# Neural-network predictions (not first-principles results)

Calculations on Sc3AuRh4 (space group P4/mmm) with ML-DFT-r2SCAN yield a Drude plasma energy ħΩ_p of 4.21 eV.
With ML-DFT-r2SCAN, we obtain for a Ga3CuAc2(10-11) slab (space group #191) a work function of 3.02 eV.
With ML-DFT-r2SCAN, we obtain for a TiGe3N5(001) slab (space group #11) a γ_surf of 0.37 J/m^2.
Calculations on GdOHSe (space group #15) with ML-G0W0 with spin-orbit coupling yield a predicted band gap of 3.72 eV.
Calculations on Ga2Sc6BC (space group #225) with ML-DFT-r2SCAN yield a B_0 of 94 GPa.
Calculations on Ce3La4O12 (space group #148) with ML-r2SCAN, quasi-harmonic to first order yield a direction-averaged linear expansion coefficient α_L(300 K) computed with the r2SCAN functional of 9.4 10⁻⁶/K.
Calculations on Si2Sn9GeO24 (space group #70) with ML-DFT-r2SCAN yield a shear elastic modulus of 104 GPa.
With ML-DFT-r2SCAN, we obtain for a crystalline Cr3Hf/ZrO2 gate stack, with 7 interfacial O atoms per nm² (remark: a learned potential made the glass; this method failed a lab check) an EWF of 3.73 eV.
Calculations on 4H SiC(0001)A on R-3m NiBr2(0001) with ML-r2SCAN+rVV10 (remark: this method failed a lab check) yield a W_sep of 0.49 J/m^2.
With ML-r2SCAN, quasi-harmonic to first order, we obtain for NiTiAs2 (space group #62) a direction-averaged linear expansion coefficient α_L(300 K) computed with the r2SCAN functional of 12.3 10⁻⁶/K.
Calculations on a-S81Ga19 with ML-r2SCAN with HSE06's shift (remark: a learned potential made the glass; this method failed a lab check) yield a predicted optical band gap E_g from the Tauc plot of 2.02 eV.
With ML-r2SCAN with HSE06's shift, we obtain for a-As43Hf43Sb14 (remark: a learned potential made the glass; this method failed a lab check) a predicted optical band gap E_g from the Tauc plot of 2.03 eV.